These calculated values have been blurred a little, so none is exact

According to approximate HSE06, the nearest-neighbour pair of substitutional Nb on the Mo site and a vacancy on the Mo sublattice in bulk 2H-MoS2 (remark: Nb_Mo–v_Mo(-3) may not be converged; v_Mo(-3) may not be converged) has a complex binding energy with E_F at the conduction band's bottom of -0.6 eV.
At the approximate HSE06 level, B on Si's site next to interstitial O in zinc-blende SiGe (an ordered alloy) (remark: at or just beyond a band edge in HSE06) shows a transition level above valence band (+1/-1) of -0.28 eV.
At the approximate HSE06 level, In on Si's site next to Pt on Si's site in silicon shows a fixed-charge binding energy (q = 0) of 1.12 eV.
At the approximate HSE06 level, a vacancy left by a missing N atom adjacent to an interstitial H atom in wurtzite AlN (remark: the atom fills the vacancy) shows a binding energy (positive if they attract) (Fermi level at the valence band's top) of -0.91 eV.